README: all listed values are machine-learned estimates of what the stated method would give and should not be cited as calculations or measurements. Some random noise has been added.

The predicted binding energy Eb for neutral pair from neutral constituents (energy released on pairing) for a complex of interstitial scandium and interstitial cobalt (Sc_i–Co_i) in ceria (CeO2) (Fm-3m), using ML-estimated HSE06, is about 1.1 eV.
Question: For a defect pair of Cd at the La position and an O vacancy in rhombohedral AlLaO₃, what is the E_b (neutral defects, energy released on pairing) in ML-estimated HSE06? Answer: 4.40 eV.
In the case of a pair made of a C-on-Se substitution and an Au-on-Zn substitution in Se1 Zn1, the E$_{b}$ (energy cost of separating the pair) for neutral defects from ML-estimated HSE06 is 1.0 eV.
Next is Mn on the Al site next to the Cu interstitial (Mn_Al–Cu_i) in aluminum arsenide, where ML-estimated HSE06 puts the E_b (neutral defects, positive if bound) at 0.49 eV.
ML-estimated HSE06 | the As-As pair (As(Te)–As(Zn)) in ZnTe (zinc telluride) | binding energy (neutral pair from neutral constituents, positive means attraction) | 2.2 eV
Entry for a defect pair of a substitutional Hf impurity at the Ti site and a substitutional Pt impurity at the Ti site in anatase titanium(IV) oxide: ML-estimated HSE06 binding energy (positive if they attract) (between neutral defects) = 0.99 eV.
Estimated association energy (isolated defects minus complex) for neutral pair from neutral constituents for Nb in an interstitial position next to Ni in an interstitial position in hafnon (hafnium silicate) (ML-estimated HSE06): 1.1 eV.
Note on the As–Sc complex (As_N–Sc_i) in sinoite (disilicon dinitride oxide): binding energy (positive if they attract) (between neutral defects) with ML-estimated HSE06 is 0.8 eV.
